Estimated by a model fitted to DFT

ML-predicted hybrid DFT (HSE06) gives I on O's site next to Nb on Al's site in α-Al2O3 in R-3c a pair binding energy ((I(O)–Nb(Al))[0] from I(O)[+] + Nb(Al)[-], energy cost of separating the pair) of 1.5 eV.
ML-estimated hybrid DFT (HSE06) predicts that Ti(Si)-Mn(i) in 4H-SiC in P63mc has a pair binding energy ((Ti(Si)–Mn(i))[3+] from Ti(Si)[0] + Mn(i)[3+], energy cost of separating the pair) of 0.66 eV.
estimated hybrid DFT (HSE06) predicts that S(O)-Sc(Mg) in magnesium oxide MgO has a pair binding energy (neutral defects, energy cost of separating the pair) of 0.2 eV.
estimated hybrid DFT (HSE06) gives In(Ga)-Mo(Ga) in gallium nitride GaN a pair binding energy (neutral defects, energy cost of separating the pair) of 0.05 eV.
ML-estimated hybrid DFT (HSE06) predicts that Mo(Ga)-Ti(Ga) in monoclinic Ga2O3 has a pair binding energy (neutral defects, energy cost of separating the pair) of 0.05 eV.
ML-estimated hybrid DFT (HSE06) predicts that F(P)-Mg(In) in indium phosphide InP has a pair binding energy ((F(P)–Mg(In))[+] from F(P)[2+] + Mg(In)[-], energy cost of separating the pair) of 1.19 eV.
ML-hybrid DFT (HSE06) gives Bi(C)-Mg(C) in diamond (C) a pair binding energy ((Bi(C)–Mg(C))[0] from Bi(C)[+] + Mg(C)[-], energy cost of separating the pair) of 4.65 eV.
ML-predicted hybrid DFT (HSE06) predicts that Al(Hf)-Ti(Zr) in ordered Hf0.5Zr0.5O2 in Pc (an ordered alloy) has a pair binding energy ((Al(Hf)–Ti(Zr))[0] from Al(Hf)[0] + Ti(Zr)[0], energy cost of separating the pair) of 0.18 eV.
surrogate hybrid DFT (HSE06) gives Cl(O)-Cl(O) in cubic Y2O3 a pair binding energy ((Cl(O)–Cl(O))[4+] from Cl(O)[+] + Cl(O)[3+], energy cost of separating the pair) of -0.16 eV.
ML-estimated hybrid DFT (HSE06) predicts that K(i)-Na(i) in 2H-WS2 in P63/mmc has a pair binding energy (neutral defects, energy cost of separating the pair) of -0.39 eV.
estimated hybrid DFT (HSE06) gives a defect pair of a Zn vacancy defect and a B substitutional on Zn in zinc blende ZnS in F4̄3m a pair binding energy ((B(Zn)–V(Zn))[-] from B(Zn)[+] + V(Zn)[2-], energy cost of separating the pair) of 1.15 eV.
surrogate hybrid DFT (HSE06) gives Be on Si's site next to S on Si's site in diamond cubic Si in Fd-3m a pair binding energy (Fermi energy at mid-gap, energy cost of separating the pair) of 2.16 eV.
ML-predicted hybrid DFT (HSE06) predicts that Hf(B)-H(i) in h-BN has a pair binding energy (neutral defects, energy cost of separating the pair) of 4.37 eV.
estimated hybrid DFT (HSE06) predicts that Ti on Ga's site next to interstitial Cu in zinc-blende GaAs in F-43m has a pair binding energy (Fermi energy at mid-gap, energy cost of separating the pair) of 0.23 eV.
surrogate hybrid DFT (HSE06) gives Si on Se's site next to Zn on W's site in 2H-WSe2 in P63/mmc a pair binding energy ((Si(Se)–Zn(W))[-] from Si(Se)[0] + Zn(W)[-], energy cost of separating the pair) of 0.88 eV.
ML-estimated hybrid DFT (HSE06) gives Ta on Hf's site next to interstitial Cr in HfO2 in Pca21 a pair binding energy (neutral defects, energy cost of separating the pair) of 0.69 eV.